Surrogate-model predictions

N on Si's site next to interstitial Na in diamond cubic Si in Fd-3m was studied in ML-estimated DFT-HSE06, where its binding energy (positive if they attract) (between neutral defects) equals 1.38 eV.

A defect pair of a native O interstitial and a Na interstitial defect (O_i–Na_i) in monoclinic HfO2 in No. 14 was studied in ML-estimated DFT-HSE06, where its binding energy (positive if they attract) (Na_i(+1) + O_i(0) → Na_i–O_i(+1)) equals 0.27 eV.